Estimates for ideal, clean interfaces

{"compound": "Fm-3m Cu(110) on 4H SiC(0001)A", "method": "ML-estimated r2SCAN+rVV10", "remark": "this method failed a lab check: work of separation", "interfacial work of separation [J m⁻²]": 3.7}
{"compound": "Fm-3m Co2FeAl(100) on Pm-3m ScPt(111)", "method": "ML-estimated r2SCAN+rVV10", "interfacial work of separation [J m⁻²]": 3.5}
{"compound": "orthorhombic V3B4 (001)/fcc Pd (100) junction", "method": "ML-estimated r2SCAN+rVV10", "interfacial work of separation [J m⁻²]": 4.6}
{"compound": "A15 Nb3Au (110)/tetragonal CuGaTe2 (110) junction", "method": "ML-estimated r2SCAN+rVV10", "remark": "this method failed a lab check: work of separation", "interfacial work of separation [J m⁻²]": 2.6}
{"compound": "AgMg (110)/Co2Si-structured Ni2Si (100) interface", "method": "ML-estimated r2SCAN+rVV10", "remark": "this method has passed no lab check, and failed one on pairs that react", "interfacial work of separation [J m⁻²]": 2.5}
{"compound": "D03 Fe3Si (100)/hexagonal Cr2AlC (0001) junction", "method": "ML-estimated r2SCAN+rVV10", "interfacial work of separation [J m⁻²]": 5.2}
{"compound": "body-centered tetragonal In (001)/orthorhombic BaBr2 (101) junction", "method": "ML-estimated r2SCAN+rVV10", "remark": "this method failed a lab check: work of separation", "interfacial work of separation [J m⁻²]": 0.3}
{"compound": "cubic Sc3InN (111)/orthorhombic Cu3Sn (100) junction", "method": "ML-estimated r2SCAN+rVV10", "interfacial work of separation [J m⁻²]": 2.6}
{"compound": "body-centered tetragonal In (110)/hexagonal AuSn (10-11) junction", "method": "ML-estimated r2SCAN+rVV10", "interfacial work of separation [J m⁻²]": 1.4}
{"compound": "Pm-3n W(100) on P2/c ScTaO4(010)", "method": "ML-estimated r2SCAN+rVV10", "remark": "this method failed a lab check: work of separation", "interfacial work of separation [J m⁻²]": 2.2}
{"compound": "F-43m ZnS(110) on Fm-3m RbF(100)", "method": "ML-estimated r2SCAN+rVV10", "interfacial work of separation [J m⁻²]": 0.2}
{"compound": "Na (110)/fluorite-structured CeO2 (110) interface", "method": "ML-estimated r2SCAN+rVV10", "remark": "this method failed a lab check: a work of adhesion's change between two substrates", "interfacial work of separation [J m⁻²]": 1.2}
{"compound": "hexagonal YCu5 (0001)/orthorhombic SrCaSn (001) junction", "method": "ML-estimated r2SCAN+rVV10", "remark": "this method failed a lab check: work of separation", "interfacial work of separation [J m⁻²]": 1.9}
{"compound": "F-43m NiMnSb(110) on Cmcm YGe(111)", "method": "ML-estimated r2SCAN+rVV10", "interfacial work of separation [J m⁻²]": 1.9}
{"compound": "monoclinic TaAs2 (10-1)/hexagonal Ru (10-11) junction", "method": "ML-estimated r2SCAN+rVV10", "interfacial work of separation [J m⁻²]": 3.3}
{"compound": "α-Pt2Si (101)/InSe (0001) (P-6m2) junction", "method": "ML-estimated r2SCAN+rVV10", "remark": "this method failed a lab check: work of separation", "interfacial work of separation [J m⁻²]": 1}
{"compound": "P63/mmc Sr(10-11) on Im-3m Li(110)", "method": "ML-estimated r2SCAN+rVV10", "interfacial work of separation [J m⁻²]": 0.8}
{"compound": "tetragonal Hf2Ge (112)/CsCl-type TbZn (100) junction", "method": "ML-estimated r2SCAN+rVV10", "interfacial work of separation [J m⁻²]": 3.1}
{"compound": "Rh (001)/O-ended delafossite-structured PtCoO2 (0001) interface", "method": "ML-estimated r2SCAN+rVV10", "remark": "this method has passed no lab check, and failed one on pairs that react", "interfacial work of separation [J m⁻²]": 3.2}
{"compound": "orthorhombic Pd3B (001)/hexagonal HfB2 (0001) junction", "method": "ML-estimated r2SCAN+rVV10", "interfacial work of separation [J m⁻²]": 4.8}
{"compound": "hexagonal Ru (10-10)/tetragonal Cs2HgO2 (101) junction", "method": "ML-estimated r2SCAN+rVV10", "remark": "this method failed a lab check: work of separation", "interfacial work of separation [J m⁻²]": 1.5}
{"compound": "rhombohedral PdCoO2 (0001)/columbite MgNb2O6 (010) junction", "method": "ML-estimated r2SCAN+rVV10", "remark": "this method failed a lab check: work of separation", "interfacial work of separation [J m⁻²]": 2.1}
{"compound": "Mo(110) on Mo-ended Mo3Si(001) (A15 structure)", "method": "ML-estimated r2SCAN+rVV10", "remark": "this method has passed no lab check, and failed one on pairs that react", "interfacial work of separation [J m⁻²]": 4.5}
{"compound": "Sc (0001)/Ta-ended ε-Fe2N-structured Ta2N (10−11) interface", "method": "ML-estimated r2SCAN+rVV10", "remark": "this method has passed no lab check, and failed one on pairs that react", "interfacial work of separation [J m⁻²]": 4}
{"compound": "I-42m Ag2BaGeS4(100) on R3m InSe(0001)", "method": "ML-estimated r2SCAN+rVV10", "interfacial work of separation [J m⁻²]": 0.2}
{"compound": "Pm-3m SrTiO3(110) on P42/ncm AuI(001)", "method": "ML-estimated r2SCAN+rVV10", "interfacial work of separation [J m⁻²]": 0.2}
{"compound": "hexagonal Zr5Al3C (10-10)/orthorhombic Ru5Si3 (110) junction", "method": "ML-estimated r2SCAN+rVV10", "interfacial work of separation [J m⁻²]": 4.1}
{"compound": "I4/mcm W2B(101) on R-3m Ti5Al2C3(0001)", "method": "ML-estimated r2SCAN+rVV10", "interfacial work of separation [J m⁻²]": 5.1}
{"compound": "trigonal Sc2C (0001)/cubic LaPt2 (111) junction", "method": "ML-estimated r2SCAN+rVV10", "interfacial work of separation [J m⁻²]": 2.7}
{"compound": "TiN(001) on Si-ended Mo5Si3(110) (W5Si3 structure)", "method": "ML-estimated r2SCAN+rVV10", "remark": "this method has passed no lab check, and failed one on pairs that react", "interfacial work of separation [J m⁻²]": 1.6}
{"compound": "I41md NbAs(001) on Pnma Ca2Sn(100)", "method": "ML-estimated r2SCAN+rVV10", "remark": "this method failed a lab check: work of separation", "interfacial work of separation [J m⁻²]": 1.9}
{"compound": "fcc Au (111)/orthorhombic Ru4Si3 (010) junction", "method": "ML-estimated r2SCAN+rVV10", "interfacial work of separation [J m⁻²]": 2.7}